Approximate values from a learned model for real and hypothetical materials

ML-r2SCAN with HSE06 band edges predicts that the PdSn$_{3}$/O-terminated diamond(001) contact (remark: this method failed a lab check) has a Schottky barrier Φ$_{n}$ of 3.42 eV.
ML-DFT-r2SCAN gives beta2-Na2ThF6 a formation energy of -3.79 eV/atom.
ML-r2SCAN+rVV10 predicts that Ibam SiSe2(100) on Fm-3m LiH(100) (remark: this method failed a lab check) has a work of separation W$_{sep}$ of 0.16 J/m².
ML-DFT-r2SCAN predicts that amorphous Mo$_{50}$N$_{14}$Ta$_{36}$ (remark: a learned potential made the glass) has a mass per unit volume of 12.40 g/cm3.
ML-r2SCAN+rVV10 gives a (2 0 1)-oriented surface of RbNpSb$_{4}$ [C2] a surface energy of 0.48 J/m².
ML-DFT-HSE06 gives amorphous Si48Al42La10 oxide (remark: a learned potential made the glass) an estimated electronic band gap taking tail states into account of 5.60 eV.
ML-DD-RSH-CAM gives a Ta vacancy defect (Vac$_{Ta}$) in Ag$_{3}$TaSe$_{2}$S$_{2}$ [Cmm2] (remark: further charges may be stable) a (+/0) charge transition level above the VBM of 0.84 eV.
ML-DFT-r2SCAN gives amorphous As$_{23}$Ge$_{28}$Se$_{41}$Te$_{8}$ (remark: a learned potential made the glass) an ε$_{s}$ of 13.1.
ML-r2SCAN+rVV10 predicts that MnSnI$_{4}$ [C2/m] has a B$_{0}$ of 16.3 GPa.
ML-DFT-r2SCAN gives MgCuNi$_{2}$O$_{4}$ [P2$_{1}$/m] a direction-averaged coefficient of linear thermal expansion (CLTE) at room temperature of 10.1 ppm/°C.
ML-DFT-r2SCAN gives a neutral Ni vacancy in Ni7PdSi8 [P-1] (Ni-rich) an energy of formation of 1.88 eV.
ML-DFT-r2SCAN predicts that a (10-11)-oriented surface of Fe$_{3}$GaSn$_{2}$ [P6/mmm] has a surface energy of 1.32 J/m².